Estimated by a model fitted to DFT

Q: What does surrogate HSE06 give for K in an interstitial position next to a Re-on-Mg substitution in MgO?
A: The binding energy of the complex (Re(Mg)^{•} + K(i)^{•} -> (Re(Mg)-K(i))^{••}, positive if bound) is -0.27 eV.

Q: What does ML-predicted HSE06 give for a Na-on-Hf substitution next to a C-on-O substitution in ordered Hf0.5Zr0.5O2 (space group Pc) (ordered alloy)?
A: The binding energy of the complex (C(O)^{••••••} + Na(Hf)′′′ -> (C(O)-Na(Hf))^{•••}, positive if bound) is 4.08 eV.

Q: What does surrogate HSE06 give for K on Be's site next to Sr on Be's site in wurtzite BeO (space group P63mc)?
A: The binding energy of the complex (Fermi energy at the conduction band edge, positive if bound) is -0.47 eV.

Task: estimate the ML-predicted HSE06 result for Be in an interstitial position next to Ge on a lattice site in Si.
Answer: binding energy of the complex (Ge(Si)^{×} + Be(i)^{×} -> (Ge(Si)-Be(i))^{×}, positive if bound) 0.09 eV

Q: What does estimated HSE06 give for a C-on-O substitution next to an As-on-Si substitution in hafnon (HfSiO4)?
A: The binding energy of the complex (As(Si)^{•} + C(O)′′ -> (As(Si)-C(O))′, positive if bound) is 2.67 eV.

Q: What does ML-predicted HSE06 give for a Mo-on-Sn substitution next to a Be-on-Sn substitution in rutile SnO2?
A: The binding energy of the complex (Be(Sn)′ + Mo(Sn)^{••} -> (Be(Sn)-Mo(Sn))^{•}, positive if bound) is 1.46 eV.

Task: estimate the ML-predicted HSE06 result for Fe on Hf's site next to Lu on Hf's site in monoclinic HfO2 (space group P21/c).
Answer: binding energy of the complex (Fe(Hf)^{•} + Lu(Hf)^{•} -> (Fe(Hf)-Lu(Hf))^{••}, positive if bound) 0.23 eV

Task: estimate the ML-estimated HSE06 result for an In-on-C substitution next to a F-on-C substitution in 4H-SiC.
Answer: binding energy of the complex (Fermi energy at mid-gap, positive if bound) 1.98 eV

Task: estimate the ML-estimated HSE06 result for a Hf-on-La substitution next to a C-on-O substitution in hexagonal La2O3.
Answer: binding energy of the complex (C(O)^{••} + Hf(La)^{•} -> (C(O)-Hf(La))^{•••}, positive if bound) 0.83 eV

Task: estimate the ML-estimated HSE06 result for a Nb-on-Ga substitution next to a Li-on-Ga substitution in monoclinic Ga2O3 (remark: shallow levels aren't counted).
Answer: donor level (+/0) above Ev 0.88 eV

Task: estimate the ML-predicted HSE06 result for Cu migration by the interstitial mechanism in TiO2 (space group I41/amd) (anatase, charge +3).
Answer: migration barrier 1.03 eV

Task: estimate the ML-HSE06 result for a Sb-on-W substitution next to a P-on-Se substitution in 2H-WSe2 (remark: shallow levels aren't counted).
Answer: double acceptor level (-/2-) above Ev 0.72 eV

Task: estimate the surrogate r2SCAN result for interstitial As diffusion in bixbyite Sc2O3 (space group Ia-3) (charge state +1).
Answer: migration barrier 1.47 eV

Task: estimate the ML-predicted HSE06 result for a Ta-on-W substitution next to a Si-on-W substitution in tungstenite (WS2) (space group P6_3/mmc).
Answer: binding energy of the complex (Si(W)′ + Ta(W)′ -> (Si(W)-Ta(W))′′, positive if bound) -0.47 eV

Task: estimate the ML-estimated HSE06 result for a vacant Al site next to a Nb-on-Al substitution in theta-Al2O3.
Answer: binding energy of the complex (Fermi energy at the valence band edge, positive if bound) -0.54 eV

Q: What does ML-estimated HSE06 give for Fe in an interstitial position next to a Cu-on-Ga substitution in GaAs (remark: shallow levels aren't counted)?
A: The acceptor level (0/-) below Ec is 0.99 eV.

Q: What does ML-estimated HSE06 give for Li on In's site next to Sr on In's site in bixbyite In2O3 (space group Ia-3)?
A: The binding energy of the complex (Li(In)^{•} + Sr(In)′ -> (Li(In)-Sr(In))^{×}, positive if bound) is 1.57 eV.

Q: What does estimated HSE06 give for Ca on Ga's site next to interstitial N in wurtzite GaN (space group P63mc) (remark: shallow levels aren't counted)?
A: The double donor level (2+/+) above Ev is 0.87 eV.

Task: estimate the ML-predicted HSE06 result for a F-on-Ge substitution next to an As-on-Si substitution in zinc blende Si0.5Ge0.5 (ordered alloy).
Answer: binding energy of the complex (As(Si)^{•} + F(Ge)′ -> (As(Si)-F(Ge))^{×}, positive if bound) 1.56 eV

Q: What does ML-predicted HSE06 give for a Mg-on-Ge substitution next to an I-on-O substitution in hexagonal GeO2 (remark: shallow levels aren't counted)?
A: The triple donor level (3+/2+) below Ec is 4.92 eV.

Task: estimate the surrogate HSE06 result for Na in an interstitial position next to a Mo-on-Ca substitution in CaF2 (space group Fm-3m).
Answer: binding energy of the complex (Mo(Ca)′′ + Na(i)^{×} -> (Mo(Ca)-Na(i))′′, positive if bound) 1.97 eV

Q: What does ML-r2SCAN give for interstitial Hf diffusion in zinc blende BAs (space group F-43m) (charge state +2)?
A: The migration barrier is 2.42 eV.

Task: estimate the surrogate r2SCAN result for Va(Ni)-mediated Be(Ni) diffusion in Ni.
Answer: migration barrier 1.08 eV

Task: estimate the surrogate HSE06 result for S on P's site next to W on Ga's site in zinc-blende GaP (space group F-43m) (remark: shallow levels aren't counted).
Answer: donor level (+/0) below Ec 0.88 eV

Q: What does ML-r2SCAN give for the F–vacancy pair moving on the Ru sublattice in hexagonal Ru (space group P6₃/mmc, no. 194) (hcp)?
A: The migration barrier is 1.42 eV.

Task: estimate the ML-predicted HSE06 result for Va(Al)-mediated Li(Al) diffusion in AlN (charge state -5).
Answer: migration barrier 2.07 eV

Q: What does surrogate HSE06 give for interstitial Be diffusion in rhombohedral YOF (space group R-3m) (charge state +2)?
A: The migration barrier is 1.12 eV.

Q: What does ML-estimated HSE06 give for vanadium in an interstitial position next to a Ta-on-In substitution in InGaZnO4 (space group P2/m) (ordered alloy)?
A: The binding energy of the complex (Ta(In)^{••} + vanadium(i)^{•} -> (Ta(In)-vanadium(i))^{•••}, positive if bound) is -0.47 eV.

Q: What does surrogate HSE06 give for interstitial Pd diffusion in monoclinic ZrO2 (space group P2_1/c) (charge state +1)?
A: The migration barrier is 2.74 eV.

Q: What does ML-HSE06 give for I migration by the interstitial mechanism in BN (space group F-43m) (zinc-blende, charge -1)?
A: The migration barrier is 2.64 eV.

Q: What does ML-HSE06 give for vanadium in an interstitial position next to a vacant Si site in α-quartz SiO2 (space group P3_221)?
A: The binding energy of the complex (Va(Si)′′′ + vanadium(i)^{•} -> (Va(Si)-vanadium(i))′′, positive if bound) is 6.54 eV.

Q: What does ML-HSE06 give for a Zr-on-Zn substitution next to a Mg-on-Zn substitution in ZnO?
A: The binding energy of the complex (neutral defects, positive if bound) is 0.02 eV.